| Crystal | Space group | Case | Method | Remark | Result |
|---|---|---|---|---|---|
| junction between Ga0.6875In0.3125As and AlSb0.25P0.75, pseudomorphic on AlAs0.5625P0.4375(001) | - | - | ML-HSE06 + spin-orbit coupling | this method failed a lab check | hole barrier from the first layer into the second 0.46 eV |
| Si0.88Mg0.12O1.25N0.42 glass | - | - | ML-r²SCAN | a learned potential made the glass | static dielectric constant 5.66 |
| (30-31) NbTiB4 surface | P6/mmm, hexagonal | - | ML-r²SCAN | - | work function 4.21 eV |
| (001) AuLa2Sb4 surface | P-4m2, tetragonal | - | ML-RPBE | - | adsorption energy of H by RPBE -0.01 eV |
| Sn2Bi2O5 | R-3m, rhombohedral | - | ML-HSE | - | predicted band gap 0.03 eV |
| PdBi2/single-layer molybdenum ditelluride | - | - | ML-r2SCAN+rVV10 | - | unrelaxed work of separation 0.35 J/m² |
| Sr15Co4Ge6Ir8Pt12 | Cm, monoclinic | - | ML-r²SCAN | - | shear modulus 36.6 GPa |
| Bi2AgS3Cl | Fmm2, orthorhombic | - | ML-r²SCAN | - | hole mass 0.55 m_e |
| junction between aluminum antimonide and Cd0.75Mg0.25Se0.9375Te0.0625, pseudomorphic on In0.25Ga0.75Sb(001) | - | - | ML-HSE06 + spin-orbit coupling | this method failed a lab check | hole barrier from the first layer into the second 1.15 eV |
| Co2CZn | P6_3/mmc, hexagonal | - | ML-r²SCAN | - | shear modulus 86 GPa |
| Nb4Sr5O15 | P-3c1, trigonal | V(Sr) migration, ion charge: 2, path: the easiest | ML-r2SCAN on a learned potential's paths | - | migration barrier 0.69 eV |
| Ba | Fd-3m, cubic | Ge at infinite dilution | ML-r²SCAN | - | heat of solution from its element -0.74 eV |